{"formula": "ordered Mg0.5Zn2.5Co", "sg": "Immm", "xc": "ML-r2SCAN meta-GGA", "predicted electronic band gap [eV]": 0.0}
{"formula": "Ni(001) bonded to TiO2-terminated cubic perovskite-type BaTiO3(001)", "xc": "ML-r2SCAN+rVV10 with HSE06 band edges", "n-type barrier height [eV]": 0.1}